# Approximate values from a learned model for real and hypothetical materials (not calculations)

* W(110) on LaInO3(100) (orthorhombic perovskite structure): ML-r²SCAN+rVV10 with HSE06 band edges electron barrier 0.82 eV
* C8H2O4Br4 (C2/m): ML-HSE06 predicted band gap 3.73 eV
* Ac₂PaNpN₆ (P2₁/c): ML-r2SCAN mean electron mass 13.1 electron masses
* Nb3TeI7 (P3m1): ML-r²SCAN+rVV10 hole mass 5.6 m_e
* WO2(SeO3) (C2/m): ML-HSE06 predicted band gap 3.45 eV
* YInAl4 (P-62m): ML-r2SCAN shear modulus 28.4 GPa
* Gd5AmN6 (C2/m): ML-HSE06 predicted band gap 0.10 eV
* In₂CrWO₈ (Cmmm): ML-r²SCANh static permittivity 36.6
* amorphous (SiO₂)₀.₇₆₆(GeO₂)₀.₁₇(Y₂O₃)₀.₀₆₄: ML-r²SCAN+rVV10 (remark: a learned potential made the glass) density 2.83 g/cm³
* (0001) Cu₂Zn surface (P3̄m1): ML-r2SCAN surface energy 1.36 J/m²
* CsMg4As3 (P4/mmm), (001) surface: ML-r²SCAN+rVV10 ionization potential 2.33 eV
* Zn₄O(PO₄)₂ (P2₁/c), N_O center: ML-r²SCAN with HSE06 band edges (remark: further charges may be stable) transition level above valence band (+1/0) 0.76 eV